{"formula": "Ca9Al5InN12", "sg": "P63/m", "xc": "ML-r²SCAN", "static dielectric constant": 16}
{"formula": "Mg3Fe11B4MoO28", "sg": "R32", "xc": "ML-r²SCAN+U and HSE06", "static dielectric constant": 15}